| compound | space group | method | K0 [GPa] |
|---|---|---|---|
| orthorhombic Si2As4P3PtAu2 | Amm2, no. 38 | ML-r²SCAN | 103 |
| orthorhombic Li2Ge2S5 | Pmm2, no. 25 | ML-r²SCAN+rVV10 | 32.9 |
| orthorhombic zirconium nitride fluoride | Pmmn, no. 59 | ML-r²SCAN | 109 |
| monoclinic MgGaHfN3 | Cc, no. 9 | ML-r²SCAN | 153 |